# Predictions of a model fitted to DFT (not simulated directly)

crystal & space group & case & theory & remark & result \\
\hline
Rb2Ba4Sn7Sb2O24 & P-1 & - & ML-r²SCAN & - & clamped-ion permittivity ε$_∞$ computed with the r2SCAN functional 3.36 \\
monoclinic AlCrO$_2$(OH)$_2$ & Pm & - & ML-r²SCAN+U & - & CBM effective mass 3.0 m_0 \\
tetragonal La$_5$InGa$_2$ & I4/mcm & interchange of one In atom and one Ga atom, charge: 0 & ML-r²SCAN & - & formation energy of a close antisite pair 0.16 eV \\
triclinic K$_4$NaLiP$_{18}$ & P1 & interchange of one K atom and one P atom, charge: 0 & ML-r²SCAN & - & formation energy of a close antisite pair 2.02 eV \\
tetragonal Y$_2$CoIrB$_2$N$_2$ & P$\bar{4}$m2 & - & ML-r²SCAN & - & plasma frequency 3.39 eV \\
amorphous As4Ge6Se90 & - & - & ML-r²SCAN+rVV10 & a learned potential made the glass & Young's modulus 12.0 GPa \\
hexagonal Hf$_3$Sc(20$\bar{2}$1) surface & P6$_3$/mmc & - & ML-r²SCAN & - & surface energy 1.89 J/m^2 \\
triclinic C$_8$H$_8$Cl$_2$CuNO$_2$ & P$\bar{1}$ & - & ML-HSE & - & high-frequency dielectric constant 3.00 \\